# ML estimates (not calculations)

Calculations on the (100) surface plane of Ga<sub>26</sub>NbS<sub>27</sub> in Fm-3m, No. 225 with ML-r2SCAN meta-GGA yield an IP of 4.63 eV.
Calculations on the (100) surface plane of CsBSe<sub>2</sub> in Pna2<sub>1</sub>, No. 33 with ML-r2SCAN meta-GGA yield an IP of 4.30 eV.
With ML-r2SCAN meta-GGA, we obtain for the (010) surface plane of Ca<sub>2</sub>Cu(CO<sub>3</sub>)<sub>3</sub> in Cc, No. 9 an IP of 6.22 eV.
Calculations on the (11-20) surface plane of LuZnScO<sub>4</sub> in R3m, No. 160 with ML-r2SCAN+U yield an IP of 5.58 eV.